Surrogate-model predictions

## Pnnm RuAs2(010) on Pm-3m BaSnO3(100)
estimated r2SCAN+rVV10 results
work of separation (WoS): 1.08 J/m2

## trigonal Ta$_2$C(01-11) on orthorhombic Co$_2$Si(001)
estimated r2SCAN+rVV10 results
work of separation (WoS): 4.01 J/m2

## hexagonal Ru(10-11) on orthorhombic IrGe(001)
estimated r2SCAN+rVV10 results
work of separation (WoS): 3.93 J/m2

## hexagonal Mg(0001) on orthorhombic CaTi$_2$O$_4$(021)
estimated r2SCAN+rVV10 results
work of separation (WoS): 2.07 J/m2

## trigonal MgBe$_2$N$_2$(0001) on cubic BN(111)A
estimated r2SCAN+rVV10 results
work of separation (WoS): 1.83 J/m2

## cubic Mo$_3$Al$_2$C(100) on tetragonal HfH$_2$(112)
estimated r2SCAN+rVV10 results
work of separation (WoS): 3.35 J/m2

## orthorhombic PtGe(001) on orthorhombic WTe$_2$(001)
estimated r2SCAN+rVV10 results
work of separation (WoS): 0.51 J/m2

## hexagonal WC(10-10) on cubic CuI(110)
estimated r2SCAN+rVV10 results
remark: this method failed a lab check: work of separation
work of separation (WoS): 1.16 J/m2

## hexagonal LiNbO$_2$(0001) on cubic TiNiSn(110)
estimated r2SCAN+rVV10 results
work of separation (WoS): 0.95 J/m2

## tetragonal V$_5$Si$_3$(101) on monoclinic ZnSiO$_3$(100)
estimated r2SCAN+rVV10 results
remark: this method failed a lab check: work of separation
work of separation (WoS): 2.58 J/m2

## Fm-3m Co(111) on Fm-3m KCl(110)
estimated r2SCAN+rVV10 results
remark: this method failed a lab check: work of separation
work of separation (WoS): 0.53 J/m2

## orthorhombic CrB$_4$(100) on hexagonal YSi$_2$(10-10)
estimated r2SCAN+rVV10 results
work of separation (WoS): 3.8 J/m2

## cubic TaN(100) on tetragonal HgI$_2$(001)
estimated r2SCAN+rVV10 results
remark: this method failed a lab check: work of separation
work of separation (WoS): 0.81 J/m2

## Fm-3m Cu(100) on P63/mmc V2AlC(0001)
estimated r2SCAN+rVV10 results
work of separation (WoS): 4.45 J/m2

## Pm-3n Mo3Si(110) on P42/mnm MnF2(110)
estimated r2SCAN+rVV10 results
remark: this method failed a lab check: work of separation
work of separation (WoS): 1.63 J/m2

## Fm-3m Al(100) on I41/amd Mo2N(101)
estimated r2SCAN+rVV10 results
work of separation (WoS): 4.42 J/m2

## P-1 HfZrO4(110) [baddeleyite (110)] on P42/mnm TiO2(110)
estimated r2SCAN+rVV10 results
work of separation (WoS): 1.03 J/m2

## orthorhombic Ga(111) on cubic ZnTe(110)
estimated r2SCAN+rVV10 results
remark: this method failed a lab check: work of separation
work of separation (WoS): 0.73 J/m2

## rhombohedral NdAlO$_3$(11-20) on cubic Cu$_3$VS$_4$(100)
estimated r2SCAN+rVV10 results
work of separation (WoS): 0.72 J/m2

## orthorhombic Ga(111) on cubic RuAl(110)
estimated r2SCAN+rVV10 results
work of separation (WoS): 3.54 J/m2

## tetragonal PdS(110) on rhombohedral NaScO$_2$(10-14)
estimated r2SCAN+rVV10 results
work of separation (WoS): 0.51 J/m2

## cubic Pt(111) on tetragonal In(001)
estimated r2SCAN+rVV10 results
work of separation (WoS): 3.06 J/m2

## W(111) [Im-3m] on hexagonal AuSn(10-10)
estimated r2SCAN+rVV10 results
work of separation (WoS): 3.11 J/m2

## monoclinic Sr$_2$Ru$_3$O$_{10}$(100) on hexagonal ScAl$_3$C$_3$(0001)
estimated r2SCAN+rVV10 results
remark: this method failed a lab check: work of separation
work of separation (WoS): 3.42 J/m2

## orthorhombic AuSn$_4$(010) on tetragonal TaP(001)
estimated r2SCAN+rVV10 results
work of separation (WoS): 2.98 J/m2

## cubic LaRh$_2$(111) on hexagonal LaZn$_5$(0001)
estimated r2SCAN+rVV10 results
work of separation (WoS): 2.96 J/m2

## cubic Al(111) on tetragonal SeO$_2$(100)
estimated r2SCAN+rVV10 results
remark: this method failed a lab check: work of separation
work of separation (WoS): 2.03 J/m2

## orthorhombic CuSbS$_2$(001) on cubic LiBr(100)
estimated r2SCAN+rVV10 results
work of separation (WoS): 0.34 J/m2

## Pm-3m LuMg(100) on F-43m AlAs(100)
estimated r2SCAN+rVV10 results
remark: this method failed a lab check: work of separation
work of separation (WoS): 2.99 J/m2

## tetragonal CoPt(101) on hexagonal YSi$_2$(11-20)
estimated r2SCAN+rVV10 results
work of separation (WoS): 3.12 J/m2

## Fm-3m NbN(100) on P42/mnm MgTa2O6(100)
estimated r2SCAN+rVV10 results
remark: this method failed a lab check: work of separation
work of separation (WoS): 1.54 J/m2

## Pm-3n Nb3Au(110) on Pm-3m YAg(110)
estimated r2SCAN+rVV10 results
work of separation (WoS): 3.2 J/m2